ML estimates for materials that may not exist:

With ML-r2SCAN+rVV10 and r2SCAN, we obtain for CdAlSbTe (R3m) a highest longitudinal piezoelectric charge constant d of 1.2 pC/N. Calculations on Br1 Na1 (P6₃mc, hexagonal) with ML-r2SCAN+rVV10 and r2SCAN yield a highest longitudinal piezoelectric charge constant d of 24.6 pC/N. Calculations on Hg1 In1 P1 S1 (R3m, rhombohedral) with ML-r2SCAN+rVV10 and r2SCAN yield a highest longitudinal piezoelectric charge constant d of 6.2 pC/N. Calculations on Mn3 O8 Zr1 (P6₃mc, hexagonal) with ML-r2SCAN+U and HSE06 yield a highest longitudinal piezoelectric charge constant d of 2.2 pC/N. Calculations on B1 La1 O14 Pa4 Sn2 Te1 (Cmc2₁, orthorhombic) with ML-r²SCAN yield a highest longitudinal piezoelectric charge constant d of 14.5 pC/N. With ML-r2SCAN+rVV10 and r2SCAN, we obtain for Zn5In2Se8 (I-4m2) a highest longitudinal piezoelectric charge constant d of 1.2 pC/N. Calculations on Mg1 P1 Ra1 Sb1 Sr1 (Cmc2₁, orthorhombic) with ML-r2SCAN+rVV10 and r2SCAN yield a highest longitudinal piezoelectric charge constant d of 15.0 pC/N. Calculations on As6 Ca2 O11 (P1, triclinic) with ML-r²SCAN yield a highest longitudinal piezoelectric charge constant d of 13.9 pC/N.